Estimates, from a fitted model

compound | ML-estimated highest phonon frequency [cm⁻¹]
GaO | 630
RbTl(CS)2 (P-31c) | 1500
Cs2Rb2Zn2PtCl12 | 350
Cd$_{2}$NbBO$_{6}$ | 1200
TlHO2 | 1900
BaZr(SiTe$_{3}$)$_{3}$ | 450
Mg$_{2}$CoH$_{6}$ | 2000
Rb2PdBr4 | 240